Values estimated by a neural network for real and hypothetical materials

When N18Sc6Y9Zr5 (space group Pmmm) is calculated with ML-r²SCAN, the Poisson's ratio (μ) is 0.207.

We ran ML-r²SCAN on Zr3Ge2AuAl3 (space group P-62m) and found that its Poisson's ratio (μ) is 0.305.

When CrMn3Se8 (space group R-3m) is calculated with ML-r²SCAN+rVV10, the Poisson's ratio (μ) is 0.299.

We ran ML-r²SCAN+rVV10 on AuBa3Sr (space group P4/mmm) and found that its Poisson's ratio (μ) is 0.272.

When GdNi6Sn6 (space group P6/mmm) is calculated with ML-r²SCAN, the Poisson's ratio (μ) is 0.295.

We ran ML-r²SCAN on BaO8RhS2 (space group P-1) and found that its Poisson's ratio (μ) is 0.276.

When Co2Sn2Tm (space group I4/mmm) is calculated with ML-r²SCAN, the Poisson's ratio (μ) is 0.330.

When Ba3Hf3LiNU2 (space group R-3m) is calculated with ML-r²SCAN, the Poisson's ratio (μ) is 0.245.

When La2Ni2O3Se2 (space group I4/mmm) is calculated with ML-r²SCAN, the Poisson's ratio (μ) is 0.273.

We ran ML-r²SCAN on H2Pt3Sr (space group Cmmm) and found that its Poisson's ratio (μ) is 0.335.

When LaMgZn2 (space group R-3m) is calculated with ML-r²SCAN, the Poisson's ratio (μ) is 0.261.

We ran ML-r²SCAN on As3La6P2S (space group C2/m) and found that its Poisson's ratio (μ) is 0.246.

When As12Si13YZn3 (space group Ama2) is calculated with ML-r²SCAN, the Poisson's ratio (μ) is 0.261.

We ran ML-r²SCAN+rVV10 on ClPrS (space group P4/nmm) and found that its Poisson's ratio (μ) is 0.298.

We ran ML-r²SCAN on As2CoIr3 (space group P4/mmm) and found that its Poisson's ratio (μ) is 0.338.

When Cu2MgPbSe4 (space group I-4) is calculated with ML-r²SCAN, the Poisson's ratio (μ) is 0.366.

When Al8CuIn2 (space group P4/mmm) is calculated with ML-r²SCAN, the Poisson's ratio (μ) is 0.358.

When Au2GaLa2Mg2Pb (space group P-4m2) is calculated with ML-r²SCAN, the Poisson's ratio (μ) is 0.349.

When Bi3Se4 (space group C2/m) is calculated with ML-r²SCAN+rVV10, the Poisson's ratio (μ) is 0.392.

When CaBr2·H2O (space group Pnma) is calculated with ML-r²SCAN+rVV10, the Poisson's ratio (μ) is 0.295.

When Ga3O7Sb (space group Cmcm) is calculated with ML-r²SCAN, the Poisson's ratio (μ) is 0.310.

When HfZr7Si4Ag8 (space group R3m) is calculated with ML-r²SCAN, the Poisson's ratio (μ) is 0.313.

When AuO6Pt2 (space group P-31m) is calculated with ML-r²SCAN, the Poisson's ratio (μ) is 0.357.

When As4Si2Sr3 (space group C2/m) is calculated with ML-r²SCAN, the Poisson's ratio (μ) is 0.247.

When TaGa2 (space group Fddd) is calculated with ML-r²SCAN, the Poisson's ratio (μ) is 0.262.

When AsCFeHfNiO9 (space group P21) is calculated with ML-r²SCAN+U, the Poisson's ratio (μ) is 0.314.

When AsCLi3MnO7 (space group P21/m) is calculated with ML-r²SCAN+U, the Poisson's ratio (μ) is 0.312.

We ran ML-r²SCAN on ErScMg2Bi4 (space group R-3m) and found that its Poisson's ratio (μ) is 0.310.

When Au3Ga2Pt (space group Cmc21) is calculated with ML-r²SCAN, the Poisson's ratio (μ) is 0.406.

When MgSe2Sn (space group R-3m) is calculated with ML-r²SCAN, the Poisson's ratio (μ) is 0.267.

When Hf2Hg3Ta13 (space group Cmm2) is calculated with ML-r²SCAN, the Poisson's ratio (μ) is 0.349.

We ran ML-r²SCAN+U on Ga2GeMgO6 (space group C2/c) and found that its Poisson's ratio (μ) is 0.297.